Learned estimates of DFT results for possibly hypothetical materials (not simulated directly)

1. amorphous Ge–Te–Se (46 at.% Ge, 25 at.% Te and 29 at.% Se): ML-r²SCAN+D3 (remark: a learned potential made the glass) estimated E_g excluding tail states 1.20 eV